Estimates, from a fitted model

Table. ML-estimated thermal expansion coefficient [10⁻⁶/K].
cubic SeFeSb (F-43m) 10.9
LuNb3O9 7.2
Mn3Al2(GeO4)3 6.3
Li3Ir2O6 14.2
monoclinic PCl5 (C2/c) 33.5
SrSbK3O5 18.3
Tc0.99Re0.01 8.0
cubic Gd4MgPd (F-43m) 14.8
Lu2MgGe2 12.7
NdSe13 20.7
Ru0.8Au0.2 7.5
Na0.94Ti0.12Ni0.88O2 13.8
Mo0.99W0.01 5.1
TiWO5 2.9
K3GeF5 32.0
Ge6Be3Al2O18 0.8
cubic Eu0.94Ba0.06O0.96 (Fm-3m) 15.5
NdH21N4O22 29.8
Y5Au 11.6
KLaEu2 28.8
Ag3Zn (Cmcm) 20.3
orthorhombic Pr3AlO6 (Cmc21) 9.6
monoclinic KYb(TeO4)2 (C2/c) 10.3
Sn6Te10Pb 17.9
Nd2S2O7 14.6
KCrMo2O8 (P-3) 19.7
Ca0.97Ba0.03Al2Si2O8 5.6
Cd3(VO4)2 10.9
Cd1.3Ag2.7 23.4
NaSn3BrF18 27.1
Zr4AlN3 8.6
Ti(WO4)2 -8.1